ML-r²SCAN gives a-Hf-Al-Si-O-N (cation ratio Hf:Al:Si = 35:35:30, N/(N+O) = 0.45) (remark: a learned potential made the glass) a static k value of 13.2.
ML-r²SCAN gives amorphous zirconium lithium oxide (Li/(Zr+Li) = 0.12) (remark: a learned potential made the glass) a static k value of 23.2.
ML-r²SCAN gives a-BSiAlOx (B:Si:Al = 57:36:7) (remark: a learned potential made the glass) a static k value of 3.69.
ML-r²SCAN gives amorphous Ge52As18S30 (remark: a learned potential made the glass) a static k value of 19.9.
ML-r²SCAN gives a-TaBOx (Ta:B = 73:27) (remark: a learned potential made the glass) a static k value of 14.6.
ML-r²SCAN gives amorphous Ti63Zr19Bi18 oxide (remark: a learned potential made the glass) a static k value of 30.0.
ML-r²SCAN gives a-ZnBInOx (Zn:B:In = 58:28:14) (remark: a learned potential made the glass) a static k value of 10.9.
ML-r²SCAN gives a-TeLaOx (Te:La = 63:37) (remark: a learned potential made the glass) a static k value of 17.7.
ML-r²SCAN predicts that amorphous Co30H24Si46 at 1.751 g/cm³ (remark: a learned potential made the glass) has a static k value of 12.8.
ML-r²SCAN gives amorphous Si50Zr32La18 oxynitride with 59% N (remark: a learned potential made the glass) a static k value of 17.9.
ML-r²SCAN gives a-In–Ge–Te–Se (12 at.% In, 26 at.% Ge, 28 at.% Te and 34 at.% Se) (remark: a learned potential made the glass) a static k value of 19.2.
ML-r²SCAN predicts that amorphous zirconium strontium aluminum oxide (Sr/(Zr+Sr+Al) = 0.09, Al/(Zr+Sr+Al) = 0.07) (remark: a learned potential made the glass) has a static k value of 21.6.
ML-r²SCAN gives a-ZrLaHfSiOx (Zr:La:Hf:Si = 45:28:14:13) (remark: a learned potential made the glass) a static k value of 20.7.
ML-r²SCAN predicts that a-ZrBaAlOx (Zr:Ba:Al = 67:24:9) (remark: a learned potential made the glass) has a static k value of 18.8.
ML-r²SCAN predicts that amorphous Mo61Al39 oxynitride with 10% N (remark: a learned potential made the glass) has a static k value of 11.5.
ML-r²SCAN predicts that amorphous W83Bi11Zn6 oxide (remark: a learned potential made the glass) has a static k value of 12.4.
ML-r²SCAN predicts that amorphous Hf57Y37Si6 oxide (remark: a learned potential made the glass) has a static k value of 18.3.
ML-r²SCAN gives a-AlNbZrOx (Al:Nb:Zr = 51:38:11) (remark: a learned potential made the glass) a static k value of 15.2.
ML-r²SCAN gives amorphous Ge27Si24Te49 (remark: a learned potential made the glass) a static k value of 17.9.
ML-r²SCAN gives amorphous Ge16Se68S10Te6 (remark: a learned potential made the glass) a static k value of 8.5.
ML-r²SCAN gives a-Ge–Si–Te–S (39 at.% Ge, 17 at.% Si, 17 at.% Te and 27 at.% S) (remark: a learned potential made the glass) a static k value of 15.2.
ML-r²SCAN predicts that amorphous Hf42Si30Zr17Al11 oxide (remark: a learned potential made the glass) has a static k value of 12.5.
ML-r²SCAN gives a-InGaAlSnOx (In:Ga:Al:Sn = 61:16:15:8) (remark: a learned potential made the glass) a static k value of 14.3.
ML-r²SCAN predicts that a-In–Si–Se (33 at.% In, 18 at.% Si and 49 at.% Se) (remark: a learned potential made the glass) has a static k value of 18.9.
ML-r²SCAN gives a-Si-Al-O-N (cation ratio Si:Al = 65:35, N/(N+O) = 0.13) (remark: a learned potential made the glass) a static k value of 5.67.
ML-r²SCAN gives amorphous La71Hf11Zr11Sc7 oxide (remark: a learned potential made the glass) a static k value of 25.4.
ML-r²SCAN predicts that a-Ti–C–O–H (17 at.% Ti, 24 at.% C, 7 at.% O and 52 at.% H, density 2.284 g/cm³) (remark: a learned potential made the glass) has a static k value of 12.0.
ML-r²SCAN predicts that a-AlTiBOx (Al:Ti:B = 52:38:10) (remark: a learned potential made the glass) has a static k value of 13.9.
ML-r²SCAN predicts that amorphous yttrium aluminum scandium lanthanum oxide (Al/(Y+Al+Sc+La) = 0.29, Sc/(Y+Al+Sc+La) = 0.15, La/(Y+Al+Sc+La) = 0.14) (remark: a learned potential made the glass) has a static k value of 17.1.
ML-r²SCAN predicts that amorphous Zr57Hf43 oxynitride with 46% N (remark: a learned potential made the glass) has a static k value of 27.5.
ML-r²SCAN predicts that a-ZrNbZnGeOx (Zr:Nb:Zn:Ge = 58:28:8:6) (remark: a learned potential made the glass) has a static k value of 22.1.
ML-r²SCAN predicts that a-ZrTaOx (Zr:Ta = 51:49) (remark: a learned potential made the glass) has a static k value of 21.3.